a tetragonal Ta2Ni (101)/tetragonal zinc germanium phosphide (110) junction was studied in ML-r²SCAN+rVV10 (remark: this method failed a lab check), where its interface separation energy equals 3.46 J/m².

Within ML-DFT (r2SCAN), La2NTeF [P21212] is found to have a bulk modulus of 64 GPa.

the Cs4Pb9(010) surface [P21/c] was studied in ML-BEEF-vdW, on RPBE's structures, where its adsorption energy ΔE_N calculated with the BEEF-vdW functional equals 1.31 eV.

Within ML-DFT (r2SCAN), Mo8Si15 [I4/mmm] is found to have a modulus of elasticity in shear of 187 GPa.

La2Ir3AuSb4 [P-4m2] was studied in ML-DFT (r2SCAN), where its bulk modulus equals 128 GPa.

Within ML-r²SCAN+U+rVV10, Sr3Mn2Br6Cl6 [P21/m] is found to have a heat of formation of -1.91 eV atom⁻¹.

Within ML-r²SCAN+rVV10, C3H6F3O3SSe2 [P-1] is found to have a hole mass of 2.50 m_e.

bilayer Td-CrTe2 was studied in ML-r²SCAN+rVV10 (remark: this method failed a lab check), where its separation work equals 0.509 J/m².

Interstitial Sc diffusion in Sc2Te2S [R-3m] (ion charge: 3, path: the easiest) was studied in ML-r²SCAN+rVV10 on a learned potential's paths, where its migration energy barrier equals 1.61 eV.

amorphous Si70Mg30 oxynitride with 66% N was studied in ML-r²SCAN+rVV10 (remark: a learned potential made the glass), where its ΔE_f equals -1.71 eV atom⁻¹.

a trigonal silver subfluoride (01-11)/CsCl-type NdZn (110) junction was studied in ML-r²SCAN+rVV10 (remark: this method failed a lab check), where its interface separation energy equals 2.71 J/m².

LaV2O4 [I-4m2] was studied in ML-hybrid DFT (HSE06), where its heat of formation equals -2.87 eV atom⁻¹.